# A fitted model's guesses for known or invented materials

ML-r2SCAN+rVV10 with HSE06 band edges run on bismuth ferrite (11-20) covered by Bi2Al4O9(010) finished: valence offset (film less substrate) = -0.49 eV